{"formula": "cobalt aluminum oxide (CoAl2O4)", "sg": "P4122, no. 91", "case": "(210) slab, from the bulk band edges", "xc": "ML-HSE06 hybrid DFT", "ionization energy [eV]": 6.44}
{"formula": "interface of SiGe (90.625% Ge) with SiGe (75% Ge), strained to In0.5625Ga0.4375P (110)", "xc": "ML-HSE06+SOC", "remark": "this method failed a lab check", "electron barrier from the first layer into the second [eV]": 0.01}
{"formula": "antifluorite beryllium carbide", "case": "point defect Ga_Be", "xc": "ML-DD-RSH-CAM", "remark": "further charges may be stable", "transition level above valence band (+1/0) [eV]": 2.05}
{"formula": "LuAlInPdRh28", "sg": "Amm2, no. 38", "xc": "ML-r2SCAN meta-GGA", "plasma frequency [eV]": 3.94}